A fitted model's guesses (not first-principles results)

ML-r2SCAN+rVV10 run on tetragonal CaCuSn3 (I4mm), (001) surface finished: surface energy σ = 0.65 J m⁻²
ML-r2SCAN+rVV10 run on tetragonal Hg3BiP2Br2ClO6 (P4/nmm) finished: compression modulus = 42.6 GPa
ML-DFT-r2SCAN run on tetragonal Hf2Co2Ir2GaSn (P-4m2) finished: shear modulus of elasticity = 76 GPa
ML-DFT-r2SCAN run on amorphous Zn0.7Ga0.25In0.05O1.15 (remark: a learned potential made the glass) finished: static k value = 12.3
ML-DFT-r2SCAN run on Ag4BeSi2S7 (Cc), (130) surface finished: surface energy σ = 0.39 J m⁻²
ML-DFT-r2SCAN run on Nb (Im-3m), dilute Ti solute finished: solution energy relative to the elemental solute = 0.20 eV
ML-r2SCAN+U run on tetragonal BaCdFeCuSn4O12 (P42/nmc) finished: compression modulus = 176 GPa
ML-DFT-r2SCAN run on amorphous SiO2/HfO2 stack with an oxide layer whose cations are 75% barium and 25% indium (remark: a learned potential made the glass; this method failed a lab check; the HfO2 is largely crystalline) finished: ΔVt = -1.149 V
ML-r2SCAN+rVV10 with HSE06 band edges run on Pt(001) on SrMoO4(001) (scheelite structure) finished: n-type SBH = 1.60 eV
ML-r2SCAN+rVV10 run on triclinic C16H24CoN2O14S2 (P-1) finished: effective mass of holes = 13.7 m_e
ML-r2SCAN+U run on rhombohedral Ni2InAlO6 (R3) finished: estimated bandgap = 0.47 eV
ML-DFT-r2SCAN run on monoclinic Zn4In (C2/m), (111) surface finished: surface energy σ = 0.54 J m⁻²
ML-DFT-r2SCAN run on triclinic InRh31S48 (P1), (210) surface finished: surface energy σ = 1.05 J m⁻²
ML-HSE06 with spin–orbit coupling run on HgCdS (Hg fraction 0.1875)/In0.5Al0.5As0.125P0.875 heterostructure (substrate: GaSb(001)) (remark: this method failed a lab check) finished: CBO (second layer relative to the first layer) = 0.71 eV
ML-DFT-r2SCAN run on monoclinic BaAl2InGa2Te7 (Cc) finished: effective mass of electrons = 1.15 m_e
ML-r2SCAN+rVV10 run on rhombohedral CsNa2Ag3Sb2 (R-3m) finished: effective mass of holes = 0.40 m_e
ML-r2SCAN+rVV10 with HSE06 band edges run on TiAl(101) (P4/mmm) contact on In2O3(100) (Ia-3), coincidence cell 2 (remark: this method failed a lab check) finished: n-type SBH = -0.50 eV
ML-DFT-PBEsol run on monoclinic Na2Pd2US4 (C2/m) finished: shear modulus of elasticity = 18.4 GPa
ML-r2SCAN+rVV10 run on amorphous Al2O3-HfO2-B2O3-Nb2O5 (34.8 mol% Al2O3, 9.6 mol% B2O3 and 3.7 mol% Nb2O5, balance HfO2) (remark: a learned potential made the glass) finished: formation energy relative to the pure elements = -3.30 eV/atom
ML-DFT-r2SCAN run on HfAl3 on InAlAs2(110) finished: interfacial energy per unit area (γ_int) = 1.04 J m⁻²
ML-RPBE run on TaSi (P4/nmm), (001) surface finished: adsorption energy of atomic hydrogen at the GGA-RPBE level = -0.13 eV
ML-DFT-r2SCAN run on rhombohedral NbMo6 (R-3m) finished: estimated bandgap = 0.00 eV
ML-DFT-r2SCAN run on B8Co62Fe21P9 glass (remark: a learned potential made the glass; the modulus is about 15% above a fully relaxed glass's) finished: elastic modulus = 161 GPa
ML-DFT-r2SCAN run on rhombohedral Sr2Pd4Zn5 (R32) finished: plasma energy = 3.92 eV
ML-DFT-r2SCAN run on Mg5Pd2 (P63/mmc), (10-10) surface finished: surface energy σ = 0.98 J m⁻²
ML-r2SCAN+rVV10 run on triclinic Sb20H20V2Te8Zn (P-1) finished: estimated bandgap = 0.43 eV
ML-r2SCAN with HSE06 band edges run on Sc5Si3 contact on InAlP2(001) (remark: this method failed a lab check) finished: n-type SBH = 0.88 eV
ML-r2SCAN+rVV10 with HSE06 band edges run on KLaO2(10-14) (R-3m) on an AlInAs2(001) (P-4m2) [zincblende (100)] substrate finished: VBO (film relative to the substrate) = -2.15 eV
ML-r2SCAN+rVV10 run on trigonal FrRb2H3 (P-3m1) finished: estimated bandgap = 2.63 eV
ML-r2SCAN+rVV10 with HSE06 band edges run on Pd2Ge(11-21) (P-62m) contact on LaOCl(001) (P4/nmm) (remark: this method failed a lab check) finished: n-type SBH = 1.97 eV
ML-r2SCAN+rVV10 run on Pnma LaFeO3(100) on Fm-3m TiC(100) (remark: this method failed a lab check) finished: work of separation W_sep = 1.61 J m⁻²
ML-DFT-r2SCAN run on NaNbO3 (P4/mbm) finished: formation energy per atom = -2.72 eV/atom